ML estimates for materials that may not exist (not simulated directly)

We ran ML-r2SCAN+rVV10 with HSE06 band edges on a Rh (111) coating on rock salt-structured LiF (001) and found that its n-type SBH is 6.5 eV.
We ran ML-r2SCAN+rVV10 on Li3I2Cl (space group P3m1) and found that its electron band mass is 0.4 m_e.
We ran ML-r2SCAN+rVV10 with HSE06 band edges on O on W's site in WSeO (space group P-6m2) (in the growth that favours it most) (remark: further charges may be stable) and found that its defect formation enthalpy with the Fermi energy at midgap is 4.7 eV.
When Ba2N9Nb3Ta2 (space group Cmcm, orthorhombic) is calculated with ML-HSE06, the estimated E_g is 0.0 eV.
We ran ML-r2SCAN+rVV10 with HSE06 band edges on the HfS2 (0001)/K3OI (110) interface, coincidence cell 2 and found that its valence band lineup (film measured from the substrate) is -1.1 eV.
We ran ML-r2SCAN+rVV10 with HSE06 band edges on P42/mnm NiF2(100) on F-43m ZnSe(110) and found that its valence band lineup (film measured from the substrate) is -2.8 eV.
When amorphous SiO2/HfO2 with a mixed-oxide dipole layer (75% W, 25% Sm) is calculated with ML-r2SCAN (remark: a learned potential made the glass; this method failed a lab check; the HfO2 is largely crystalline), the ΔV_T is -0.26 V.
We ran ML-r2SCAN with HSE06 band edges on the TiCu–SiGe (001) interface (remark: this method failed a lab check) and found that its n-type SBH is 0.5 eV.